| crystal | method | remark | work of separation [J/m²] |
|---|---|---|---|
| P42/mnm GeO2(101) on R-3m KLaTe2(11-20) | ML-r2SCAN+rVV10 | this method failed a lab check | 0.94 |
| cubic NdCd(111)/tetragonal AlGaAs₂(001) [zincblende (100)] interface | ML-r2SCAN+rVV10 | this method failed a lab check | 2.14 |
| Fd-3m Ge(100) on I4/mcm Nb5Si3(101) | ML-r2SCAN+rVV10 | this method failed a lab check | 2.96 |
| orthorhombic YGe(001)/monoclinic HfZrO₄(102) [ferroelectric hafnia (210)] interface, fit 3 | ML-r2SCAN+rVV10 | this method failed a lab check | 1.59 |
| P21/m TaSe3(10-1) on I4/mcm Co2B(101) | ML-r2SCAN+rVV10 | this method failed a lab check | 1.33 |
| rhombohedral PdCoO₂(011̄5)/W(110) [Im3̄m] interface | ML-r2SCAN+rVV10 | this method failed a lab check | 3.99 |
| Immm Na2PtO2(010) on F-43m BP(110) | ML-r2SCAN+rVV10 | this method failed a lab check | 0.90 |
| cubic Fe₄N(100)/cubic Cu(100) interface, fit 2 | ML-r2SCAN+rVV10 | this method failed a lab check | 3.59 |
| cubic SrTiO₃(100)/cubic BaSnO₃(100) interface | ML-r2SCAN+rVV10 | this method failed a lab check | 2.87 |
| cubic Mo(110)/orthorhombic Bi₂MoO₆(100) interface | ML-r2SCAN+rVV10 | this method failed a lab check | 2.59 |
| trigonal MgO₂H₂(0001)/orthorhombic GdScO₃(100) interface | ML-r2SCAN+rVV10 | this method failed a lab check | 0.73 |
| tetragonal Mn₃Ga(112)/cubic HfW₂(111) interface | ML-r2SCAN+rVV10 | this method failed a lab check | 4.72 |
| tetragonal AgInSe₂(101)/tetragonal Cu₂HgGeS₄(001) interface | ML-r2SCAN+rVV10 | this method failed a lab check | 0.45 |
| Pm-3m LuMg(100) on R-3m SrSn2As2(0001) | ML-r2SCAN+rVV10 | this method failed a lab check | 1.79 |
| cubic RuAl(110)/orthorhombic RbO(011) interface | ML-r2SCAN+rVV10 | this method failed a lab check | 0.54 |
| cubic Rb₂O(100)/monoclinic Pt₅Se₄(001) interface | ML-r2SCAN+rVV10 | this method failed a lab check | 0.76 |
| tetragonal NbAs(001)/tetragonal ZrO₂(100) interface, fit 3 | ML-r2SCAN+rVV10 | this method failed a lab check | 2.18 |
| cubic ZrRh₃(110)/cubic Cu(111) interface | ML-r2SCAN+rVV10 | this method failed a lab check | 3.67 |
| cubic GaP(110)/monoclinic ZnV₂O₆(201) interface | ML-r2SCAN+rVV10 | this method failed a lab check | 0.62 |
| GaSe(0001) [P6₃/mmc]/tetragonal HfO₂(101) interface, fit 3 | ML-r2SCAN+rVV10 | this method failed a lab check | 0.34 |
| I4/mcm Mo5Si3(110) on R-3m NaYS2(10-14) | ML-r2SCAN+rVV10 | this method failed a lab check | 1.32 |
| cubic NdSe(100)/trigonal TiSe₂(0001) interface | ML-r2SCAN+rVV10 | this method failed a lab check | 1.49 |
| C2/c Pd5B2(100) on Fm-3m KF(100) | ML-r2SCAN+rVV10 | this method failed a lab check | 0.56 |
| I41md NbP(001) on P4/mbm Hf3Si2(100) | ML-r2SCAN+rVV10 | this method failed a lab check | 4.10 |
| monoclinic CoGe(001)/hexagonal Mo₂GaC(0001) interface | ML-r2SCAN+rVV10 | this method failed a lab check | 4.69 |
| orthorhombic In₄Se₃(100)/hexagonal MoTe₂(0001) interface | ML-r2SCAN+rVV10 | this method failed a lab check | 0.30 |
| cubic ThSe(100)/rhombohedral Ga₂O₃(0001) interface | ML-r2SCAN+rVV10 | this method failed a lab check | 1.83 |
| hexagonal Ti₂AlC(0001)/orthorhombic Sr₂Si(100) interface | ML-r2SCAN+rVV10 | this method failed a lab check | 1.56 |
| tetragonal Ba₂PbO₄(001)/rhombohedral BaTiF₆(101̄0) interface | ML-r2SCAN+rVV10 | this method failed a lab check | 0.50 |
| P42/mnm RuO2(110) on I4/mcm SrS2(100) | ML-r2SCAN+rVV10 | this method failed a lab check | 1.41 |
| cubic InAs(110)/hexagonal CdS(112̄0) interface | ML-r2SCAN+rVV10 | this method failed a lab check | 0.81 |
| orthorhombic Bi₂TeO₅(100)/monoclinic LuTaO₄(010) interface | ML-r2SCAN+rVV10 | this method failed a lab check | 0.61 |